Crystal, Method, Remark, Work of separation [J/m²]
bilayer Ta2MoS6, ML-r2SCAN+rVV10, this method failed a lab check, 0.37